Te in P3₁21, substitutional N
functional: ML-DD-RSH-CAM
remark: further charges may be stable
acceptor ionization energy (1-/0): 0.00 eV

La2Pd2O5 in P42/m, N on O's site
functional: ML-HSE06
remark: further charges may be stable
acceptor ionization energy (1-/0): 1.54 eV

Ca2SbN3 in Cmc21, interstitial N
functional: ML-r2SCAN with HSE06 band edges
remark: further charges may be stable
acceptor ionization energy (1-/0): 1.93 eV

BaPtO₂Cl in P1̄, antisite Cl on the O sublattice
functional: ML-r2SCAN with HSE06 band edges
remark: further charges may be stable
acceptor ionization energy (1-/0): 1.82 eV

MgCdZn₂Se₄ in I4̄2m, Cr incorporated on the Mg sublattice
functional: ML-r2SCAN+rVV10 with HSE06 band edges
remark: further charges may be stable
acceptor ionization energy (1-/0): 2.30 eV

BaGa₂Si₂O₈ in C2/c, Sn incorporated on the Ga sublattice
functional: ML-DD-RSH-CAM
remark: further charges may be stable
acceptor ionization energy (1-/0): 6.57 eV

AgCd2InS4 in I-42m, Li on Cd's site
functional: ML-HSE06
remark: further charges may be stable
acceptor ionization energy (1-/0): 0.11 eV

SrAl₄O₇ in C2/c, Mg incorporated on the Al sublattice
functional: ML-r2SCAN with HSE06 band edges
remark: further charges may be stable
acceptor ionization energy (1-/0): 1.50 eV

C₁₂H₁₅CuN₃O₅ in P1̄, Nb incorporated on the O sublattice
functional: ML-r2SCAN with HSE06 band edges
remark: further charges may be stable
acceptor ionization energy (1-/0): 3.02 eV

AgMg₂AlTe₄ in I4̄2m, vacant Al site
functional: ML-r2SCAN+rVV10 with HSE06 band edges
remark: further charges may be stable
acceptor ionization energy (1-/0): 0.99 eV

Sr₃Ga₂O₆ in I4/mmm, P incorporated on the O sublattice
functional: ML-HSE06
remark: further charges may be stable
acceptor ionization energy (1-/0): 2.22 eV

ZnAs₂O₄ in P4₂/mbc, Ga incorporated on the Zn sublattice
functional: ML-HSE06
remark: further charges may be stable
acceptor ionization energy (1-/0): 3.76 eV

Ca₂GeO₄ in I4/mmm, N incorporated on the O sublattice
functional: ML-r2SCAN with HSE06 band edges
remark: further charges may be stable
acceptor ionization energy (1-/0): 1.97 eV

BaSrV₄N₈ in P3̄1m, N interstitial
functional: ML-HSE06
remark: further charges may be stable
acceptor ionization energy (1-/0): 1.87 eV

GaS in P6̄m2, Se incorporated on the S sublattice
functional: ML-DD-RSH-CAM
remark: further charges may be stable
acceptor ionization energy (1-/0): 2.67 eV

HgCd₂S₂O in Cmc2₁, C incorporated on the O sublattice
functional: ML-HSE06
remark: further charges may be stable
acceptor ionization energy (1-/0): 1.32 eV